Machine-learning estimates, not calculations

## Ti4O5(100) [I4/m] on Ti2GaN(0001) [P6_3/mmc]
ML-estimated r2SCAN+rVV10 results
work of separation: 3.19 J/m²

## barium stannate (100) [Pm-3m] on Cu2CdSiTe4(001) [I-42m]
ML-estimated r2SCAN+rVV10 results
work of separation: 0.97 J/m²

## tungsten ditelluride (001) [Pmn2_1] on PdGa(110) [P2_13]
ML-estimated r2SCAN+rVV10 results
work of separation: 0.88 J/m²

## I4/mmm In(001) on C2/m Nb6C5(021)
ML-estimated r2SCAN+rVV10 results
work of separation: 1.98 J/m²

## R-3c Ga2O3(01-12) on Pnma Ca2Sn(001)
ML-estimated r2SCAN+rVV10 results
work of separation: 1.59 J/m²

## lanthanum stannate (100) [Fd-3m] on Sr2ZnN2(001) [I4/mmm]
ML-estimated r2SCAN+rVV10 results
work of separation: 1.62 J/m²

## Ru2B3(10-12) [P6_3/mmc] on lutetium monosulfide (100) [Fm-3m]
ML-estimated r2SCAN+rVV10 results
work of separation: 2.61 J/m²

## Fm-3m Al(100) on Pm-3m CuAu3(110)
ML-estimated r2SCAN+rVV10 results
work of separation: 2.91 J/m²

## Ir3Si(101) [I4/mcm] on MgAg(110) [Pm-3m]
ML-estimated r2SCAN+rVV10 results
work of separation: 3.38 J/m²

## trinickel boride (010) [Pnma] on magnesium germanium phosphide (101) [I-42d]
ML-estimated r2SCAN+rVV10 results
remark: this method failed a lab check: work of separation
work of separation: 3.62 J/m²

## R-3m PtTe(0001) on P4/mmm Sr2Nb5O9(001)
ML-estimated r2SCAN+rVV10 results
work of separation: 1.1 J/m²

## Pd3Sn(110) [Pm-3m] on VTc(110) [Pm-3m]
ML-estimated r2SCAN+rVV10 results
work of separation: 3.72 J/m²

## thorium(100) [Fm-3m] on Ba2HfS4(001) [I4/mmm]
ML-estimated r2SCAN+rVV10 results
remark: this method failed a lab check: work of separation
work of separation: 1.05 J/m²

## titanium disilicide (001) [Cmcm] on SrMg2Sb2(10-11) [P-3m1]
ML-estimated r2SCAN+rVV10 results
remark: this method failed a lab check: work of separation
work of separation: 0.82 J/m²

## copper(100) [Fm-3m] on Ni2In3(01-11) [P-3m1]
ML-estimated r2SCAN+rVV10 results
work of separation: 2.27 J/m²

## tantalum nitride (10-10) [P-6m2] on antimony trisulfide (100) [Pnma]
ML-estimated r2SCAN+rVV10 results
remark: this method failed a lab check: work of separation
work of separation: 0.42 J/m²

## lanthanum(0001) [P6_3/mmc] on Co2Al9(101) [P2_1/c]
ML-estimated r2SCAN+rVV10 results
work of separation: 2.94 J/m²

## Cr5B3(001) [I4/mcm] on YbIn(100) [Pm-3m]
ML-estimated r2SCAN+rVV10 results
work of separation: 3.62 J/m²

## thorium tetrachloride (001) [I4_1/amd] on copper gallium oxide (01-12) [R-3m]
ML-estimated r2SCAN+rVV10 results
work of separation: 0.64 J/m²

## Pd3Sn(110) [Pm-3m] on silicon nitride (10-10) [P6_3/m]
ML-estimated r2SCAN+rVV10 results
remark: this method failed a lab check: work of separation
work of separation: 2.61 J/m²

## tungsten(100) [Pm-3n] on TmTl(100) [Pm-3m]
ML-estimated r2SCAN+rVV10 results
work of separation: 3.83 J/m²

## I4/mmm TiGa3(001) on Fd-3m ZrW2(110)
ML-estimated r2SCAN+rVV10 results
work of separation: 4.02 J/m²

## rock salt-structured zirconium carbide (001) covered by aluminum(111)
ML-estimated r2SCAN+rVV10 results
remark: this method has passed no lab check, and failed one on pairs that react
work of separation: 2.18 J/m²

## LaSb5O12(10-14) [R-3m] on scandium niobate (110) [P2/c]
ML-estimated r2SCAN+rVV10 results
work of separation: 0.86 J/m²

## P4/mmm MnIr(110) on Fm-3m RbCl(110)
ML-estimated r2SCAN+rVV10 results
remark: this method failed a lab check: work of separation
work of separation: 0.53 J/m²

## nickel germanide (001) [Pnma] on titanium trialuminide (101) [I4/mmm]
ML-estimated r2SCAN+rVV10 results
work of separation: 3.27 J/m²

## thallium(0001) [P6_3/mmc] on tantalum nitride (10-11) [P-6m2]
ML-estimated r2SCAN+rVV10 results
work of separation: 2.17 J/m²

## Pnnm Ti2Se(100) on I-42d SiO2(110)
ML-estimated r2SCAN+rVV10 results
remark: this method failed a lab check: work of separation
work of separation: 2.3 J/m²

## TaMoN(001) [P4/nmm] on Ti2GaN(0001) [P6_3/mmc]
ML-estimated r2SCAN+rVV10 results
work of separation: 3.38 J/m²

## LaPb3(100) [Pm-3m] on hafnium oxide (100) [Pca2_1]
ML-estimated r2SCAN+rVV10 results
remark: this method failed a lab check: work of separation
work of separation: 1.22 J/m²

## BaAg2(112) [Imma] on copper gallium sulfide (110) [I-42d]
ML-estimated r2SCAN+rVV10 results
remark: this method failed a lab check: work of separation
work of separation: 1.34 J/m²

## Co2FeAl(100) [Fm-3m] on uranium trioxide (100) [Pm-3m]
ML-estimated r2SCAN+rVV10 results
remark: this method failed a lab check: work of separation
work of separation: 2.25 J/m²